formula, space group, case, method, valence band maximum below the vacuum level [eV]
Sr4BiSbO, I4mm, (105) surface, ML-r2SCAN+rVV10, 2.82
Tl2MnGaO6, P1, (010) surface, ML-r2SCAN+D4, 6.04